However they are worded, all statements below give machine-learned estimates of the named method's results, not calculations or measurements. Some random noise has been added.

For the energy of segregation (dopant at the optimal interface site minus dopant in the semiconductor) of the SrSi (relaxed from COD 1538529)/SiGe(110) interface with Co at an interstitial site (remark: an idealized interface), ML-predicted DFT (r2SCAN) yields -1.5 eV.
At the ML-predicted DFT (r2SCAN) level, the interfacial segregation energy (energy at the preferred interface site, taking the semiconductor interior as zero) for B at an interstitial site at the Si(100) face beneath a layer of a-Ta0.6Si0.4O2.3 (remark: an idealized interface; a learned potential made the glass) is about -1.34 eV.
Question: For P on a host lattice site placed at the Ni3Ge-on-SiGe(100) interface (remark: an idealized interface), what is the minimum segregation energy (interface minus semiconductor interior, at the most favourable site) in ML-predicted DFT (r2SCAN)? Answer: -1.3 eV.
According to ML-predicted DFT (r2SCAN), the segregation energy per dopant atom for the Te_Si substitutional defect at the SiGe(110) face beneath a layer of Ti2Pd3 (remark: an idealized interface) equals -1.8 eV.
